Machine-learning estimates, not calculations

We ran ML-estimated r2SCAN+rVV10 on C54-structured TiSi$_2$(111) covered by Ir(001) (remark: this method has passed no lab check, and failed one on pairs that react) and found that its interfacial cleavage energy is 5.14 J m-2.

When Fm-3m Pb(111) on R-3m KErS2(10-11) is calculated with ML-estimated r2SCAN+rVV10 (remark: this method failed a lab check: work of separation), the work of separation (WoS) is 0.44 J m-2.

When ScNi$_2$(111)/SrTl(111) is calculated with ML-estimated r2SCAN+rVV10, the work of separation (WoS) is 2.13 J m-2.

We ran ML-estimated r2SCAN+rVV10 on WN(0001)/CsF(110) (remark: this method failed a lab check: work of separation) and found that its work of separation (WoS) is 0.81 J m-2.